Machine-learning estimates, not calculations

We ran ML-predicted r2SCAN+rVV10 on barium hydride iodide (001) on Ca4Bi2O(001) and found that its work of separation is 0.46 J/m². We ran ML-predicted r2SCAN+rVV10 on platinum silicide (101) on zirconium monosilicide (001) and found that its work of separation is 2.86 J/m². When Pt6Si5(001) on RbErO2(0001) is calculated with ML-predicted r2SCAN+rVV10 (remark: this method failed a lab check: work of separation), the work of separation is 0.7 J/m². When lead(111) bonded to zirconia(001) (baddeleyite type) is calculated with ML-predicted r2SCAN+rVV10 (remark: this method failed a lab check: a work of adhesion's change between two substrates), the work of separation is 0.47 J/m². When platinum(II) sulfide (001) on calcium sulfate (010) is calculated with ML-predicted r2SCAN+rVV10, the work of separation is 0.39 J/m². We ran ML-predicted r2SCAN+rVV10 on Fm-3m TiN(100) on Fdd2 Sr3As4(110) (remark: this method failed a lab check: work of separation) and found that its work of separation is 0.77 J/m². When osmium(0001) bonded to C-terminated antiperovskite-structured Ti3AlC(111) is calculated with ML-predicted r2SCAN+rVV10 (remark: this method has passed no lab check, and failed one on pairs that react), the work of separation is 5.76 J/m². We ran ML-predicted r2SCAN+rVV10 on Pm-3n Cr3Si(100) on I4/mmm Ba4As2O(001) (remark: this method failed a lab check: work of separation) and found that its work of separation is 1.52 J/m².